Machine-learning estimates, not calculations

- InGaZnO4 (space group P2/m), 1NN complex of Cd at a site normally held by In with the N interstitial, an ordered alloy: estimated HSE06 (remark: shallow levels aren't counted) transition level below conduction band (+1/0) 1.28 eV
- o-HfO2 (space group Pca21), In_Hf-Ta_Hf complex: surrogate HSE06 pair binding energy at total charge 0 0.27 eV
- CaF2, mobile interstitial Cr [+3], fluorite-type: estimated HSE06 kinetic barrier to long-range diffusion 2.3 eV
- α-Al2O3, B on Al's site next to Cl on O's site: ML-HSE06 (remark: shallow levels aren't counted) ε(-1/-3) referenced to the valence band edge 7.86 eV
- zinc-blende InP, Si at a site normally held by P and Ni at a site normally held by In side by side: ML-estimated HSE06 binding energy with the Fermi level at the valence band's top 0.95 eV
- cubic Sc2O3 (space group Ia-3), vacancy left by a missing O atom and a single Nb atom replacing Sc side by side: ML-estimated HSE06 binding energy (positive if they attract) (Nb_Sc(0) + v_O(-1) → Nb_Sc–v_O(-1)) 0.96 eV
- w-AlN, complex of manganese replacing an aluminum atom and substitutional yttrium on the aluminum sublattice: ML-HSE06 E_B (neutral) 0.21 eV
- GaN, interstitial I with charge +1, wurtzite: ML-predicted r2SCAN hopping barrier for long-range diffusion 1.13 eV